# Surrogate-model predictions

Task: estimate the ML-DFT (r2SCAN) result for Nb₇Pd₂Rh₅ intermetallic in P2/m.
Answer: predicted band-gap energy 0.0 eV

Task: estimate the ML-r²SCAN+rVV10 with HSE06 band edges result for the cubic LiF(100)/cubic ZrCoBi(110) interface, lattice match 2.
Answer: VBM of LiF relative to ZrCoBi -6.3 eV

Q: What does ML-DFT (r2SCAN) give for amorphous Si75Zn15Ge10 oxide (remark: a learned potential made the glass)?
A: The static dielectric constant is 4.8.

Task: estimate the ML-HSE06 + SOC result for Al0.25Ga0.75As0.5P0.5/In0.6875Al0.0625Ga0.25As0.375P0.625 on GaAs(110) (remark: this method failed a lab check).
Answer: VBM of Al₀.₂₅Ga₀.₇₅As₀.₅P₀.₅ relative to In₀.₆₈₇₅Al₀.₀₆₂₅Ga₀.₂₅As₀.₃₇₅P₀.₆₂₅ -0.2 eV

Q: What does ML-HSE06 + SOC give for Ge0.9375Sn0.0625/Si0.875Sn0.125 on AlAs0.0625P0.9375(001) (remark: this method failed a lab check)?
A: The CBM of Si₀.₈₇₅Sn₀.₁₂₅ relative to Ge₀.₉₃₇₅Sn₀.₀₆₂₅ is -0.4 eV.

Q: What does ML-DFT (r2SCAN) give for the lanthanum copper phosphide LaCu₄P₃ in P2/m?
A: The unscreened plasma frequency is 2.4 eV.

Task: estimate the ML-hybrid DFT (HSE06) result for Sb₂SiSe₇ in P1.
Answer: predicted band-gap energy 1.7 eV

Task: estimate the ML-r²SCAN with HSE06's shift result for amorphous Ge31As13Te56 (remark: a learned potential made the glass; this method failed a lab check).
Answer: predicted band gap energy by the Tauc method 0.5 eV

Task: estimate the ML-DFT-PBEsol result for Ti4MnTc3Pt4 in P-1.
Answer: electrical resistivity at 300 K 60 uOhm cm

Task: estimate the ML-r²SCANh result for Pb₈Ti₁₅RhO₃₉Cl in Pm.
Answer: formation energy from the elements -2.7 eV per atom

Q: What does ML-r²SCAN+U+rVV10 give for RbReO₃S in P2₁/c?
A: The predicted band-gap energy is 3.2 eV.

Q: What does ML-r²SCAN+D3 give for glassy Se₂₆S₂₄Te₂₂Sb₁₇Ge₁₁ (remark: a learned potential made the glass)?
A: The formation energy per atom is -0.1 eV per atom.

Task: estimate the ML-r²SCAN with HSE06 band edges result for a native gallium interstitial (Gaᵢ) in bismuth gallium oxide Bi₄Ga₂O₉ in P2₁/c (growth conditions most conducive to defect formation) (remark: further charges may be stable).
Answer: midgap formation energy 2.1 eV

Task: estimate the ML-DFT (r2SCAN) result for a (01-12)-oriented surface of yttrium iron osmium boride YFe₂OsB₂ in R-3m.
Answer: WF 3.9 eV

Q: What does ML-hybrid DFT (HSE06) give for Y₆Re₃As₂P₈ in F-43m?
A: The predicted band-gap energy is 0.0 eV.

Q: What does ML-r²SCAN+rVV10 give for the ZrSiSe–BiOI monolayer interface?
A: The unrelaxed work of separation W_sep is 0.2 J/m².

Task: estimate the ML model of a dielectric-dependent hybrid + SOC result for the PbTiO₃/AgTaO₃ heterojunction grown on NaNbO₃(001) (remark: this method failed a lab check).
Answer: VBM of PbTiO₃ relative to AgTaO₃ 0.5 eV

Q: What does ML-hybrid DFT (HSE06) give for a (10-10)-oriented surface of GaPHF in P-3m1 (from the bulk band edges)?
A: The ionization potential is 6.2 eV.

Task: estimate the ML-hybrid DFT (HSE06) result for Ge₂₀As₃PSe₁₄ in P2₁.
Answer: predicted band-gap energy 1.1 eV

Task: estimate the ML-r²SCAN+rVV10 result for a (001)-oriented surface of mercury cadmium selenide HgCdSe₂ in P-4m2.
Answer: ionization potential 5.8 eV

Q: What does ML-DFT (r2SCAN) give for the (110) surface of Sc3Zr2Al3 in Immm?
A: The surface energy per unit area is 1.6 J/m².

Q: What does ML-HSE06 + SOC give for the Hg₀.₆₂₅Zn₀.₃₇₅S₀.₁₈₇₅Se₀.₈₁₂₅/AlAs₀.₅₆₂₅Sb₀.₄₃₇₅ heterojunction grown on InP(001) (remark: this method failed a lab check)?
A: The VBM of Hg₀.₆₂₅Zn₀.₃₇₅S₀.₁₈₇₅Se₀.₈₁₂₅ relative to AlAs₀.₅₆₂₅Sb₀.₄₃₇₅ is -0.4 eV.

Q: What does ML-r²SCAN+rVV10 give for the mercury beryllium telluride HgBe₄Te₅ in R3m?
A: The bulk modulus K is 57 GPa.

Task: estimate the ML-r²SCAN+rVV10 result for glassy TiO₂-PbO-SiO₂ (31 mol% PbO and 26 mol% SiO₂, balance TiO₂) (remark: a learned potential made the glass).
Answer: Young's modulus 60 GPa